Properties predicted by machine learning for known or invented materials (not first-principles results):

Formula & Symmetry & Method & Result \\
\hline
B$_{12}$H$_{8}$Cl$_{2}$N$_{4}$Se & #43 & ML-r2SCAN+rVV10 & elastic constant (C66) 13.6 GPa \\
tetragonal ZrO$_{2}$(101) grown on CaZn$_{2}$As$_{2}$(0001) & - & ML-r2SCAN+rVV10 & interface dipole -0.51 eV \\
Ti2IrPdSn2 & I-42d & ML-r2SCAN & largest longitudinal e 0.94 C/m² \\
Ba$_{8}$Pr$_{3}$Eu$_{3}$Ti$_{3}$O$_{4}$ & #14 & ML-r2SCAN & isochoric specific heat at 298 K 0.228 J/(g K) \\